amorphous tin aluminum niobium oxide (Sn0.76Al0.14Nb0.1O1.98) was studied in ML-r2SCAN+rVV10 (remark: a learned potential made the glass), where its modulus of elasticity equals 129 GPa.
monoclinic ZnPdF4 (C2/c, monoclinic) was studied in ML-DFT-r2SCAN, where its hole mass equals 6.8 m_e.
Within ML-DFT-r2SCAN, Tl3Ga/amorphous SiO2 (remark: a learned potential made the glass) is found to have a work per unit area to separate the interface without relaxation of 0.12 J/m².
Within ML-r2SCAN+rVV10, amorphous aluminum strontium lanthanum oxide (Al0.78Sr0.14La0.08O1.43) (remark: a learned potential made the glass) is found to have a density (d) of 3.63 g/cm^3.
Nb3Ni/amorphous HfSiO4 was studied in ML-DFT-r2SCAN (remark: a learned potential made the glass), where its work per unit area to separate the interface without relaxation equals 1.92 J/m².
Within ML-DFT-r2SCAN, trigonal Sn24O7N20 (P-31m, trigonal) is found to have a K0 of 68 GPa.
Within ML-HSE06 + SOC, In0.1875Ga0.8125As0.5625P0.4375/Al0.0625Ga0.9375As on Al0.75Ga0.25P(001) (remark: this method failed a lab check) is found to have a hole barrier from In0.1875Ga0.8125As0.5625P0.4375 into Al0.0625Ga0.9375As of -0.15 eV.
Within ML-r2SCAN+rVV10, Be(0001) deposited on β-YF3-type YF3(001) (remark: this method failed a lab check) is found to have a reversible work per unit area to separate the interface into two free surfaces of 0.58 J/m².
hexagonal Li3MnAlP6H10 (P6_3, hexagonal) was studied in ML-DFT-r2SCAN, where its hole mass equals 3.5 m_e.
amorphous hafnium indium silicon oxide (In/(Hf+In+Si) = 0.17, Si/(Hf+In+Si) = 0.1) was studied in ML-r2SCAN with HSE06's shift (remark: a learned potential made the glass; this method failed a lab check), where its estimated Tauc gap equals 4.85 eV.
monoclinic K2Na3InO4 (P2_1/c, monoclinic) was studied in ML-DFT-r2SCAN, where its hole mass equals 10.7 m_e.
Within ML-DFT-r2SCAN, Hg2Sb3F (C2/c) is found to have a high-frequency dielectric constant ε∞ (r2SCAN) of 14.4.
Within ML-DFT-r2SCAN, Pt solute in hcp Co at 400 K is found to have a free energy change per solute atom on segregation from the bulk to grain boundaries of -0.25 eV.
Within ML-DFT-HSE06, orthorhombic La2Bi3Te2AsS7 (Cmc2_1, orthorhombic) is found to have an estimated band gap of 1.25 eV.
Within ML-DFT-HSE06, a N-for-O substitution in trigonal CsSb(PO4)2 (P-3, trigonal) (remark: further charges may be stable) is found to have a (0/-1) acceptor level above the valence band of 2.62 eV.
Fm-3m Cu(111)/P6_3/mmc ScAl3C3(0001) was studied in ML-r2SCAN+rVV10 (remark: this method failed a lab check), where its work per unit area to separate the interface into two free surfaces equals 1.71 J/m².
ZrCoGa5 (P4/mmm) was studied in ML-DFT-r2SCAN, where its K0 equals 118 GPa.
Within ML-DFT-PBEsol, orthorhombic Mg2Ni2As5 (Cmce, orthorhombic) is found to have an intrinsic resistivity at 300 K of 47 uOhm cm.
Within ML-r2SCAN+rVV10, amorphous Si57Ir43 oxide (remark: a learned potential made the glass) is found to have a density (d) of 4.63 g/cm^3.
A neutral missing Pd atom in cubic Pd2HfGe (Fm-3m, cubic) (under palladium-rich conditions) was studied in ML-DFT-r2SCAN, where its defect formation energy equals 0.65 eV.
Within ML-r2SCAN with HSE06 band edges, a V2H/3C-SiC(110) Schottky contact (remark: this method failed a lab check) is found to have a Schottky barrier to the conduction band of 0.40 eV.
Ca2SrZrO6 (P21/c) was studied in ML-r2SCAN+U and HSE06, where its electronic part of the relative permittivity (εel) equals 3.54.
Within ML-r2SCAN with HSE06 band edges, a La-for-Sr substitution in tetragonal BaSr2F6 (I4/mmm, tetragonal) (growth conditions giving the lowest defect formation energy) (remark: further charges may be stable) is found to have a defect formation energy at mid-gap of -2.67 eV.
Within ML-DFT-r2SCAN, hexagonal Mn2Cu3Ga(10-10) (P6_3/mmc, hexagonal) is found to have a γ_surf of 1.66 J/m².
Within ML-DFT-r2SCAN, crystalline NbMoC2/amorphous HfO2 (remark: a learned potential made the glass; this method failed a lab check) is found to have a Φm,eff of 4.27 eV.
hexagonal Ti6SnBi (P-6m2, hexagonal) was studied in ML-r2SCAN, quasi-harmonic to first order, where its mean linear thermal expansion coefficient at room temperature from r2SCAN equals 10.2 ppm/°C.
trigonal Sr6PtGa5 (P-3m1, trigonal) was studied in ML-r2SCAN+D4, where its rigidity modulus equals 19.9 GPa.
trigonal BiB2O4F (P3_2, trigonal) was studied in ML-DFT-r2SCAN, where its K0 equals 97 GPa.
Within ML-r2SCAN+rVV10, rhombohedral ZnIn4Sb4Se (R3m, rhombohedral) (remark: without LO-TO splitting) is found to have a highest phonon wavenumber at q = 0 (without LO–TO splitting) of 210 1/cm.
Within ML-r2SCAN+rVV10, F-43m AlAs(111)A/P-3m1 BaMg2Sb2(0001) (remark: this method failed a lab check) is found to have a work per unit area to separate the interface into two free surfaces of 1.13 J/m².
ThRe2Ga10 (Cmcm) was studied in ML-DFT-r2SCAN, where its rigidity modulus equals 73 GPa.
Within ML-r2SCAN, from the Fermi surface, PdGe2 (P4/mmm) is found to have an average Drude plasma frequency of 6.48 eV.